Machine-learning estimates, not calculations

According to ML-predicted r2SCAN+rVV10, P63/mmc Ta4AlC3(0001) on P6222 NbSi2(10-10) has an interfacial work of separation of 4.07 J m⁻².
According to ML-predicted r2SCAN+rVV10, Nb2GaC(0001) (P63/mmc)/BaHCl(001) (P4/nmm) (remark: this method failed a lab check: work of separation) has an interfacial work of separation of 0.91 J m⁻².
At the ML-predicted r2SCAN+rVV10 level, NiSb2(010) (Pnnm)/Ru(10-10) (P63/mmc) shows an interfacial work of separation of 2.79 J m⁻².
At the ML-predicted r2SCAN+rVV10 level, P2/c ScNbO4(010) on Fd-3m Ge(111) shows an interfacial work of separation of 0.78 J m⁻².